Source of all values: a machine-learned model estimating the named method's output, not calculations or measurements. Some random noise has been added.

Going by ML-predicted r2SCAN+rVV10, the relaxed separation energy per unit area for the Os(0001)/B-type pentoxide-type Nb2O5(110) junction incorporating 10.9 atoms of H per square nanometre (remark: this method failed a lab check: a work of adhesion's change between two substrates) should be about 1.3 J/m².
The predicted relaxed work of adhesion for Cd(0001) in contact with Mo-ended cubic perovskite-type SrMoO3(001) across an interface containing Cl at a coverage of 1.08 ML (remark: not checked against measurements), using ML-predicted r2SCAN, is 0.3 J/m2.
For a system consisting of the RuAl(110)/tungsten carbide-type MoC(10-10) junction incorporating 4.1e14 Al atoms per square centimetre (remark: this method has passed no lab check, and failed one on pairs that react), the ML-predicted r2SCAN+rVV10 relaxed separation work (lower of the values for leaving the impurity on the film or on the substrate) is 2.3 J/m2.
Here the relaxed adhesion energy (work per area to split the interface, minimized over which surface keeps the impurity) for C40-type TaSi2(10-11) covered first with 9.0e14 O atoms per square centimetre and then with Ce(001) (remark: this method has passed no lab check, and failed one on pairs that react) is given by ML-predicted r2SCAN+rVV10 as about 1.24 J/m2.
The entry for TiN(110) (rock salt structure) coated with Co(0001), with B impurities at 4.8e14 cm⁻² at the boundary (remark: not checked against measurements) records the ML-predicted r2SCAN relaxed work of separation (impurity left on the energetically preferred surface) as about 4.4 J/m2.
Note on the interface between Al3Sc(111) and Ta2C(0001) (anti-CdI2 structure) containing S at an areal density of 10.1 nm^-2 (remark: not checked against measurements): relaxed work of adhesion with ML-predicted r2SCAN is 1.0 J/m².
The impurity-modified work of separation for Co(0001) deposited over an amount of B equivalent to 0.21 ML on wurtzite-type AlN(10-10) (remark: not checked against measurements), according to ML-predicted r2SCAN, is about 3.5 J/m2.
We consider the Ta(110)/TiO2-ended cubic perovskite-type SrTiO3(001) interface after the addition of B at a dose of 5.9e14 cm^-2 (remark: not checked against measurements), for which the ML-predicted r2SCAN relaxed film-substrate work of separation is 2.4 J/m2.
We report the ML-predicted r2SCAN+rVV10 relaxed separation work for the Ag(111)/fluorite-type CoSi2(111) stack with 9.4 atoms/nm² of F between the layers (remark: this method has passed no lab check, and failed one on pairs that react) as 0.7 J/m2.
